Surrogate-model predictions

rhombohedral Pt2Te3(0001) on a SiC(111)A (F-43m) substrate by ML-r2SCAN+rVV10 (remark: this method failed a lab check: work of separation) => work of separation 0.86 J/m²
NaCl-type InTe(111) on a delafossite PtCoO2(0001) substrate by ML-r2SCAN+rVV10 => work of separation 3.22 J/m²
body-centered cubic V(100) on a monoclinic Hf2Te(001) substrate by ML-r2SCAN+rVV10 => work of separation 2.29 J/m²
P4/nmm CuMnAs(100) on P6/mmm NdGa2(10-11) by ML-r2SCAN+rVV10 => work of separation 2 J/m²
Pm-3m UO3(100) on Fd-3m Ge(100) by ML-r2SCAN+rVV10 => work of separation 1.29 J/m²
Fm-3m NbC(100) on P63/mmc Tl(0001) by ML-r2SCAN+rVV10 => work of separation 0.95 J/m²
rhombohedral Ti5Al2C3(0001) on a rhombohedral double perovskite Ba2BiSbO6(0001) substrate by ML-r2SCAN+rVV10 (remark: this method failed a lab check: work of separation) => work of separation 4.22 J/m²
NiAl(110)–Pt-terminated delafossite-structured PtCoO2(0001) interface by ML-r2SCAN+rVV10 (remark: this method has passed no lab check, and failed one on pairs that react) => work of separation 5.41 J/m²
Ir(111) on Al-ended Ti2AlN(0001) (211 MAX structure) by ML-r2SCAN+rVV10 (remark: this method has passed no lab check, and failed one on pairs that react) => work of separation 4.81 J/m²
Ce(001)–Pb-terminated tetragonal perovskite-structured PbTiO3(100) interface by ML-r2SCAN+rVV10 (remark: this method failed a lab check: a work of adhesion's change between two substrates) => work of separation 1.51 J/m²
monoclinic TaAs2(20-1) on an α-Co2Si(101) substrate by ML-r2SCAN+rVV10 => work of separation 3.24 J/m²
cubic BaMoO3(100) on a Pu2C3-type Y2C3(100) substrate by ML-r2SCAN+rVV10 => work of separation 2.73 J/m²
CuAu(101) on NiGe(011) (MnP structure) by ML-r2SCAN+rVV10 (remark: this method has passed no lab check, and failed one on pairs that react) => work of separation 2.05 J/m²
rhombohedral Ba3As2O8(01-12) on a tetragonal SnO2(100) substrate by ML-r2SCAN+rVV10 => work of separation 1.15 J/m²
hexagonal Co(0001) on a tetragonal Fe2B(001) substrate by ML-r2SCAN+rVV10 => work of separation 5.01 J/m²
P21/m TaS3(10-2) on Ccce AuSn4(110) by ML-r2SCAN+rVV10 => work of separation 0.38 J/m²
trigonal Ti2O(01-11) on an antifluorite Ir2P(110) substrate by ML-r2SCAN+rVV10 => work of separation 4.18 J/m²
D019 Ti3Al(0001) on a H-phase Ti2AlN(0001) substrate by ML-r2SCAN+rVV10 => work of separation 4.88 J/m²
cubic SrO(100) on an orthorhombic Ca2Ge(001) substrate by ML-r2SCAN+rVV10 => work of separation 0.75 J/m²
B2 HoHg(110) on a 3C-Ag(100) substrate by ML-r2SCAN+rVV10 => work of separation 2.06 J/m²
cubic Rb2Se(111) on a 1:2 ordered perovskite Ba3MgNb2O9(0001) substrate by ML-r2SCAN+rVV10 => work of separation 0.97 J/m²
Pm-3m LaAlO3(110) on Pnma CaSnO3(010) by ML-r2SCAN+rVV10 => work of separation 2.43 J/m²
Fd-3m Fe3O4(100) on Fdd2 Sr3P4(100) by ML-r2SCAN+rVV10 (remark: this method failed a lab check: work of separation) => work of separation 1.12 J/m²
cubic Na2S(111) on a cubic AlP(111)B substrate by ML-r2SCAN+rVV10 => work of separation 0.36 J/m²